Properties predicted by machine learning for real and hypothetical materials (not calculations)

Crystal & Space group & Case & Method & Defect formation energy [eV] \\
\hline
Ga3PTe2Se & Cm & neutral Se vacancy (V_Se), under selenium-rich conditions & ML-r²SCAN+rVV10 & 2.00 \\
K2ZrSi3O9 & P63/m & neutral Si vacancy, Si-rich & ML-r²SCAN+rVV10 & 13.42 \\
Al2SiS & I-42d & neutral S vacancy (V_S), under sulfur-rich conditions & ML-DFT-HSE06 & 4.11 \\
Ti3ZnGe8Rh4 & P-3 & neutral Rh vacancy, Rh-rich & ML-DFT-r2SCAN & 2.21 \\
Co20Al3B6 & Fm-3m & neutral Al vacancy (V_Al), under aluminum-rich conditions & ML-DFT-r2SCAN & 2.38 \\
Ca5Ga6O14 & Cmc21 & neutral O vacancy, O-rich & ML-r²SCANh & 4.17 \\
La7Y21CdSe43 & P21/m & neutral La vacancy (V_La), under lanthanum-rich conditions & ML-DFT-r2SCAN & 7.53 \\
CsCo2S2 & I4/mmm & neutral S vacancy (V_S), under sulfur-rich conditions & ML-r²SCAN+rVV10 & 3.65 \\